Lu2Au3Ba5 (Cmc21) / ML-r2SCAN meta-GGA / phonon-limited resistivity at 300 K 182 μΩ cm
cubic Li3YIn4 (Im-3m) / ML-r2SCAN meta-GGA / phonon-limited resistivity at 300 K 17.6 μΩ cm
CoNi8PdPt (P-6m2) / ML-r2SCAN meta-GGA / phonon-limited resistivity at 300 K 4.7 μΩ cm
orthorhombic Pr3Pd4Tl4 (Pmna) / ML-r2SCAN meta-GGA / phonon-limited resistivity at 300 K 73 μΩ cm
orthorhombic Sc3Ni6P5 (Cccm) / ML-PBEsol+SOC / phonon-limited resistivity at 300 K 59 μΩ cm
cubic Mg2Al6Zn3Cr (Fm-3m) / ML-r2SCAN meta-GGA / phonon-limited resistivity at 300 K 25.4 μΩ cm
orthorhombic Hf4Cd2Si3As3 (Cmmm) / ML-r2SCAN meta-GGA / phonon-limited resistivity at 300 K 25.7 μΩ cm
orthorhombic ErPt2Cu2Pd (Cmmm) / ML-r2SCAN meta-GGA / phonon-limited resistivity at 300 K 10.7 μΩ cm
Al4HgN3 (P63/mmc) / ML-r2SCAN meta-GGA / phonon-limited resistivity at 300 K 11.5 μΩ cm
monoclinic Ba3Sr2Am2Ir3O10 (Cm) / ML-r2SCAN meta-GGA / phonon-limited resistivity at 300 K 71 μΩ cm
orthorhombic Er4Mn3Ir (Pmm2) / ML-r2SCAN meta-GGA / phonon-limited resistivity at 300 K 123 μΩ cm
hexagonal TiMnAuP (P6/mmm) / ML-PBEsol+SOC / phonon-limited resistivity at 300 K 76 μΩ cm
monoclinic NiSbTe (C2/c) / ML-PBEsol+SOC / phonon-limited resistivity at 300 K 25.1 μΩ cm
hexagonal Ac3PrFe20 (P6/mmm) / ML-DFT (PBEsol) / phonon-limited resistivity at 300 K 49 μΩ cm
hexagonal La10In3Te3 (P-62m) / ML-r2SCAN meta-GGA / phonon-limited resistivity at 300 K 163 μΩ cm
orthorhombic Zr4SO (Pnc2) / ML-r2SCAN meta-GGA / phonon-limited resistivity at 300 K 158 μΩ cm